A fitted model's guesses for real and hypothetical materials (not simulated directly):

[ML-DFT (r2SCAN)] Nb13Zn11P12 (space group P1): atomic volume = 15 Å3/atom
[ML-r²SCAN+rVV10] C₁₆H₁₄S₄ (space group P2₁/c, #14): atomic volume = 11 Å3/atom